# Output of a DFT surrogate for real and hypothetical materials

intermetallic La₂Pd₄Ga₃Sn in P4̄m2 | ML-r2SCAN | plasma frequency: 4.18 eV
SrScSe(BSe₃) in Pnma | ML-HSE06 | electronic permittivity: 6.09
junction between Al₀.₇₅Ga₀.₂₅As₀.₈₇₅P₀.₁₂₅ and Al₀.₄₃₇₅Ga₀.₅₆₂₅As₀.₁₈₇₅P₀.₈₁₂₅ (substrate: AlAs₀.₈₁₂₅P₀.₁₈₇₅(001)) | ML-HSE06 + spin-orbit coupling (remark: this method failed a lab check) | hole barrier from the first layer into the second: 0.04 eV
Nb₃Co₄B₇ (niobium cobalt boride) in Cmcm, (110)-oriented surface | ML-r2SCAN | work function: 4.48 eV
60ZnO–40ZrO₂ glass (mol%) | ML-r2SCAN (remark: a learned potential made the glass) | static dielectric constant: 18.5
Sr3BiCuTi3O12 in P-1 | ML-HSE06 | electronic permittivity: 5.77
LiCu₂NiSnBi₂Pd₂ in P6₃/mmc | ML-r2SCAN | shear modulus: 28.5 GPa
amorphous Sr43Si36Sc21 oxide | ML-r2SCAN (remark: a learned potential made the glass) | estimated gap with tail states: 4.24 eV
amorphous Ge13Te66S21 | ML-r2SCAN with HSE06's shift (remark: a learned potential made the glass; this method failed a lab check) | estimated Tauc gap: 0.68 eV
FrOCN in Ima2 | ML-r2SCAN | formation energy: -1.02 eV/atom
SnP₃/Si(110) Schottky junction, with segregated Mo | ML-r2SCAN with HSE06 band edges (remark: this method failed a lab check) | electron barrier: 0.32 eV
bilayer Bi2S3 | ML-r2SCAN+rVV10 (remark: this method failed a lab check) | work of separation: 0.271 J/m²
57SiO₂–21.8ZrO₂–17.6TiO₂–3.6Al₂O₃ glass (mol%) | ML-r2SCAN (remark: a learned potential made the glass) | static dielectric constant: 8.1
73.7SnO₂–17Ga₂O₃–9.4GeO₂ glass (mol%) | ML-r2SCAN+rVV10 (remark: a learned potential made the glass) | Young's modulus: 126 GPa
RbAl₂Si₄Ni₄P₁₀ in I4̄2m | ML-r2SCAN | plasma frequency: 1.75 eV
intermetallic La₄YGa₅ in P3m1, (213̄0)-oriented surface | ML-r2SCAN | work function: 3.07 eV